Compound; Symmetry; Method; Bulk modulus B [GPa]
YRhPt6Al4; P-3m1, No. 164; ML-r²SCAN; 180
orthorhombic PrVO3; -; ML-r²SCAN; 186
Ba3Zn2Al9; C2221; ML-r²SCAN; 51.0
ScSrCuGe; F-43m, No. 216; ML-r²SCAN; 60
Th2Be2AlSi; P63mc; ML-r²SCAN; 97
NaGa(VO4)F; P-1, No. 2; ML-r²SCAN; 83
Pd4Cu3Bi; I4/mmm; ML-r2SCAN+rVV10; 161
Y2TaIr3; R-3m, No. 166; ML-r²SCAN; 189
Ca2ZnSi2Ge; P31m, No. 157; ML-r²SCAN; 61
SiGe2Te3Pt; P6/mmm, No. 191; ML-r2SCAN+rVV10; 60
LaHfPd; P4/nmm, No. 129; ML-r²SCAN; 78
BaMgSnBi; I4/mmm; ML-r2SCAN+rVV10; 35.7
ScMgNbPd; F-43m, No. 216; ML-r²SCAN; 108
Y2BeHg3Te6Se; P-1, No. 2; ML-r2SCAN+rVV10; 36.7
Al2VO4; R-3m, No. 166; ML-r²SCAN; 102
Ca2GaGe; Amm2, No. 38; ML-r²SCAN; 47.3
Zr4GeN2S; P-6m2; ML-r²SCAN; 172
NiCd3O4; Pmn2_1, No. 31; ML-r²SCAN; 116
Sr2H24C22O19; P-1; ML-r2SCAN+rVV10; 27.3
Sr3RhAl3Pb2; P-62m, No. 189; ML-r²SCAN; 48.2
AgPd2Sn; P6_3/mmc, No. 194; ML-r²SCAN; 130
MgY; R-3m, No. 166; ML-r2SCAN+rVV10; 42.5
Ta3Sb4; C2/m; ML-GGA-PBEsol; 117
Ba10Pr2Tl2Ni2I11; Immm; ML-r2SCAN+rVV10; 22.2